Output of a DFT surrogate for real and hypothetical materials (not calculations)

Calculations on Sr₂Mn₁₂Si₇ (P-6) with ML-DFT (r2SCAN) yield a resistivity times mean free path of 38.7 ×10⁻¹⁶ Ω m².
With ML-DFT (r2SCAN), we obtain for ScTiRuIr (F-43m) a reflectance (550 nm) of 52.1 %.